## Sc₁₀Al₅Ga₁₂Ag₅Cl₈ (#115)
ML-r2SCAN results
formation energy: -0.93 eV/atom

## crystalline PdZrC2 on amorphous HfO2
ML-r2SCAN results
remark: a learned potential made the glass
unrelaxed work of separation: 1.95 J/m²